Estimates, from a fitted model

# ML-estimated elastic stiffness constant C44 [GPa]
CInNbTi (P-3m1) 105
Ni0.95Cr0.05 134
Al0.82Fe1.18 93
Cr0.6Fe0.4 (Im-3m) 120
SrDy3Zn3 23.8
AsSe4 11.2
CaIF (P4/nmm) 13.2
Nb0.07Mo0.93 108
Cs5CaPt2Br15 7.6
Tm4ZrCd2Ge4C 63
LuPt2B2C 63
NiS0.8Se0.2 47.6
NaBaF3 28.7
Mg3Mo2SeO11 24.8
GeZn2 39.9
Ni0.87Mn0.13 128
Na2La2Mn3O10 80
MnOs 184
Hf8.98P0.02Mo4NiO0.84 55
Ti0.86V0.14 (Im-3m) 44.5
Sr2TiSiCl4O20 21.1
KFeAuF6 15.8
CrSGe 52
Y0.2In0.8 20.4